* YCu5 on Si(111): ML-DFT-r2SCAN interface energy 0.26 J/m^2
* tetragonal Ag9Cr2Pd9Sc4 in P4/mmm, No. 123: ML-DFT-r2SCAN B0 123 GPa
* Zr6NbN8 in P4332: ML-DFT-r2SCAN formation energy per atom -1.79 eV atom⁻¹
* CuPd(110)–Nb2O5(111) (B-type pentoxide structure) interface: ML-r2SCAN+rVV10 with HSE06 band edges n-SBH 0.74 eV
* single-layer TiS3 in contact with Os(0001): ML-r2SCAN+rVV10 rigid work of separation 2.99 J/m^2
* single-layer MoSSe (Se side down) in contact with TaN(110): ML-r2SCAN+rVV10 with HSE06 band edges (remark: this method failed a lab check) n-SBH 0.61 eV
* Fe2Li in Cmcm, (131) surface: ML-DFT-r2SCAN ΔE_F* (r2SCAN) -2.13 eV
* 63ZrO2-20SiO2-17TiO2 glass (mol%): ML-r2SCAN+rVV10 (remark: a learned potential made the glass) ρ 4.60 g/cm^3
* orthorhombic AsCu2Pd(010) in Pmn21, No. 31: an ML model of the study of adsorption in HSE06 (starting from r2SCAN+rVV10's structures) E_ads(C) from HSE06 3.85 eV
* Li2CeNiF8 in Cmmm: ML-DFT-HSE06 predicted Eg 2.84 eV
* rhombohedral NSc2Se(10-17) in R-3m, No. 166: ML-DFT-r2SCAN surface formation energy 0.93 J/m^2
* tetragonal Ag3Mg5(301) in I4/mcm, No. 140: ML-DFT-r2SCAN surface formation energy 0.90 J/m^2
* AgAl5 in I4/mcm: ML-DFT-r2SCAN elastic shear modulus 34.4 GPa
* Y2Se4O11 in R-3m: ML-r2SCANh low-frequency dielectric constant 8.9
* hexagonal GeNaPt(11-20) in P-62m, No. 189: ML-DFT-PBEsol surface formation energy 0.77 J/m^2
* a-SiO2/a-HfO2 (oxide layer: 75% Zr + 25% Ge): ML-DFT-r2SCAN (remark: a learned potential made the glass; this method failed a lab check; the HfO2 is largely crystalline) Vt shift -0.095 V